Compound, Symmetry, Case, Theory, Remark, Result
Ni5PrSn, "P6_3/mmc, no. 194", (11-20) face, ML-DFT (PBEsol), -, γ_surf 1.70 J m-2
AsP3Pt2, "P2_1, no. 4", -, ML-HSE06 hybrid DFT, -, clamped-ion dielectric permittivity ε(∞) 17.3
"amorphous In2O3-SnO2-HfO2-Ga2O3 (26.1 mol% In2O3, 26.1 mol% HfO2 and 4.6 mol% Ga2O3, balance SnO2)", -, -, ML-r2SCAN meta-GGA, a learned potential made the glass, εs 16.0
BH8N, "Pma2, no. 28", "N_{i}, in the growth environment that most promotes this defect", ML-r2SCAN with HSE06 band edges, further charges may be stable, defect formation energy with EF halfway between the VBM and CBM 2.96 eV
Hg0.5625Mg0.4375Se0.1875Te0.8125/CdTe heterostructure on CdTe(001), -, -, ML-HSE06 + spin-orbit coupling, this method failed a lab check, barrier height for electrons going from Hg0.5625Mg0.4375Se0.1875Te0.8125 to CdTe 0.43 eV
PbS(110) deposited on NbRuSb(110), -, -, ML-r2SCAN+rVV10 with HSE06 band edges, -, barrier height for holes going from PbS to NbRuSb -0.36 eV
Mo2C(010)/SrCuAs(10-10) interface, -, -, ML-r2SCAN+rVV10 with HSE06 band edges, this method failed a lab check, electron injection barrier 0.59 eV
B4F30Mn5Pd6, "P1, no. 1", -, ML-r2SCAN+U and HSE06, -, static k value 5.54
FrRb2Cu3Sn6O6, P-3m1, -, ML-r2SCAN meta-GGA, -, effective mass of electrons 0.50 m₀
amorphous Co84Ta9W7, -, -, ML-r2SCAN meta-GGA, a learned potential made the glass, dens. 11.05 g/cc
Gd2GeO8Sc2, "P2_1/c, no. 14", -, ML-r2SCAN meta-GGA, -, bulk elastic modulus 141 GPa
amorphous Al15B22Fe63, -, -, ML-r2SCAN meta-GGA, a learned potential made the glass, dens. 6.45 g/cc